Surrogate-model predictions

{"compound": "3C-SiC", "space_group": "F-43m", "system": "Al on Si's site next to interstitial N", "method": "surrogate DFT-HSE06", "association energy (p-type limit, EF = Ev, energy cost of separating the pair) [eV]": 1.38}
{"compound": "orthorhombic HfO2", "space_group": "Pca21", "system": "complex of Sc on the Hf site and a Cr interstitial defect", "method": "estimated DFT-HSE06", "remark": "shallow levels aren't counted", "(+2/+1) defect level above the top of the valence band [eV]": 2.38}